HfNi5Te8 (Pa-3) | ML-r2SCAN+rVV10 | E_form: -0.3 eV atom⁻¹
K8AlSb4Se7 (P2_12_12_1) | ML-HSE06 | electronic contribution to the dielectric constant: 4.7
Ni(111) on Sc-ended ScB2(11−21) (aluminium diboride structure) | ML-r2SCAN+rVV10 (remark: this method failed a lab check) | interfacial work of separation: 3.1 J m⁻²
3C-SiC(001) contacted by Lu5Si3 | ML-r2SCAN | interfacial energy: 1.9 J m⁻²
Fe3P (I-4), neutral Fe vacancy, Fe-rich | ML-r2SCAN | E_f: 0.9 eV
orthorhombic Si2N2O(110)/monoclinic As2Se3(010) | ML-r2SCAN+rVV10 (remark: this method failed a lab check) | interfacial work of separation: 0.6 J m⁻²
AgCuInGaTe4 (I-4), magnesium-for-indium substitution | ML-r2SCAN+rVV10 with HSE06 band edges (remark: further charges may be stable) | acceptor ionization energy (0/−1): 0.0 eV
SmRhSe3 (Pnma) | ML-r2SCAN | high-frequency dielectric constant ε∞ (r2SCAN): 16
a-BiAsSe (atomic ratio Bi:As:Se = 32:52:16) | ML-r2SCAN+rVV10 (remark: a learned potential made the glass) | mass density ρm: 6.2 g/cm^3
hexagonal Li3N(10-10) grown on tetragonal ZrO2(101) | ML-r2SCAN+rVV10 with HSE06 band edges | valence band discontinuity ΔEv (positive if higher in the film): 3.1 eV
YNi4As2 (R-3m), Ni and As on each other's sites, charge: 0 | ML-r2SCAN | ΔE for site exchange of a nearby atom pair: 2.3 eV
(11-20)-oriented Cu3ZnMg surface (P-6m2) | an ML model of the study of adsorption in HSE06 (starting from r2SCAN+rVV10's structures) | ΔE_O* (HSE06): -0.2 eV